# Approximate values from a learned model for real and hypothetical materials

Within ML-r2SCAN+rVV10, CaCeAs2 (Pmn21) is found to have a hole effective mass of 1.3 mₑ.
VMgTlCl6 (C2/c, No. 15) was studied in ML-r2SCAN+U+rVV10, where its hole effective mass equals 4 mₑ.
InRbSiO4 (Imm2, No. 44) was studied in ML-DFT (r2SCAN), where its hole effective mass equals 5 mₑ.
Within ML-r2SCAN+rVV10, Te10H12FeN6O2PdS4 (P-1, No. 2) is found to have a hole effective mass of 3 mₑ.
Zn2MgO3 (Cm, No. 8) was studied in ML-DFT (r2SCAN), where its hole effective mass equals 2.3 mₑ.
Within ML-r2SCAN+rVV10, Ca3Sr3As4P2 (P-62m, No. 189) is found to have a hole effective mass of 0.6 mₑ.
C28H30O2S2 (P-1) was studied in ML-r2SCAN+rVV10, where its hole effective mass equals 6 mₑ.
Within ML-r2SCAN+U, Cr4TlLiS8 (Cc, No. 9) is found to have a hole effective mass of 3 mₑ.
VBeBiO5 (P21/c, No. 14) was studied in ML-DFT (r2SCAN), where its hole effective mass equals 2.6 mₑ.
Lu4MnZnTe8 (C2, No. 5) was studied in ML-DFT (r2SCAN), where its hole effective mass equals 0.6 mₑ.
Within ML-r2SCAN+rVV10, C13H13F3N2O2 (P-1, No. 2) is found to have a hole effective mass of 11 mₑ.
Within ML-r2SCAN+rVV10, Tl2SbBr2Cl4 (I41md, No. 109) is found to have a hole effective mass of 1.2 mₑ.